{"formula": "GdY3P4O16", "sg": "C222, orthorhombic", "case": "at 300 K", "xc": "ML-r²SCAN", "thermal diffusivity α (lattice only) [mm²/s]": 2.9}
{"formula": "CaSO4", "sg": "Cmce, orthorhombic", "case": "at 300 K", "xc": "ML-r²SCAN", "thermal diffusivity α (lattice only) [mm²/s]": 2.3}
{"formula": "CaMn3Te4", "sg": "P-4m2, tetragonal", "case": "at 300 K", "xc": "ML-r2SCAN+rVV10", "thermal diffusivity α (lattice only) [mm²/s]": 1.7}
{"formula": "Rb3Ca2BiO6", "sg": "C2/m, monoclinic", "case": "at 300 K", "xc": "ML-r²SCAN", "thermal diffusivity α (lattice only) [mm²/s]": 1.8}
{"formula": "TbCu3S3", "sg": "P-31m, trigonal", "case": "at 300 K", "xc": "ML-r²SCAN", "thermal diffusivity α (lattice only) [mm²/s]": 0.7}
{"formula": "Ca3BiP", "sg": "Pnma, orthorhombic", "case": "at 300 K", "xc": "ML-r2SCAN+rVV10", "thermal diffusivity α (lattice only) [mm²/s]": 0.9}
{"formula": "AgFeNb2O7", "sg": "P-1, triclinic", "case": "at 300 K", "xc": "ML-r2SCAN+U", "thermal diffusivity α (lattice only) [mm²/s]": 0.7}
{"formula": "Rb2Ba3Th3S10", "sg": "P-1, triclinic", "case": "at 300 K", "xc": "ML-r2SCAN+rVV10", "thermal diffusivity α (lattice only) [mm²/s]": 1.3}
{"formula": "Zn4MgTe4S", "sg": "I-4, tetragonal", "case": "at 300 K", "xc": "ML-r2SCAN+rVV10", "thermal diffusivity α (lattice only) [mm²/s]": 6}
{"formula": "Cs2BiGaGeSe3", "sg": "P-1", "case": "at 300 K", "xc": "ML-r²SCAN", "thermal diffusivity α (lattice only) [mm²/s]": 0.4}
{"formula": "Ra2CaIrO6", "sg": "P21/c, monoclinic", "case": "at 300 K", "xc": "ML-r²SCAN", "thermal diffusivity α (lattice only) [mm²/s]": 0.9}
{"formula": "Ca2Mg10AlCuS14", "sg": "P-62m, hexagonal", "case": "at 300 K", "xc": "ML-r²SCAN", "thermal diffusivity α (lattice only) [mm²/s]": 1.2}